# Values estimated by a neural network for known or invented materials (not first-principles results)

We ran ML-r²SCAN on Hf2 In16 O28 Zn3 [P-3m1, #164] and found that its cohesive energy (E<sub>coh</sub>) is 4.65 eV atom⁻¹.

When Sr2In5Ga [I4mm] is calculated with ML-r²SCAN, the imaginary part of the interband dielectric function at 1.25 eV is 38.9.

When In4 N12 Re1 W5 [Amm2, #38] is calculated with ML-r²SCAN, the modulus of elasticity is 208 GPa.

When Co1 Ir8 Pd4 Sc4 [Pc, #7] is calculated with ML-r²SCAN, the reflectance at a wavelength of 550 nm is 59.2 %.

When Zn2As2P7Ru2I [P21] is calculated with ML-r²SCAN+SOC, the r2SCAN band gap with spin-orbit coupling is 0.98 eV.

When RbIn3As2Te2 [I-4m2] is calculated with ML-r²SCAN+rVV10, the Poisson ratio (ν) is 0.283.

We ran ML-r²SCAN on Ni5 Pt3 Ru2 Sn2 [I4/mmm, #139] and found that its energy by which FM order is favored over the best competing order is 1 meV per magnetic atom.

We ran ML-r²SCAN+U shifted to the HSE06 gap on La1 O6 Ra2 Ta1 [C2/m, #12] and found that its photovoltaic efficiency limit of a 0.5 μm film from direct optical transitions is 0.0 %.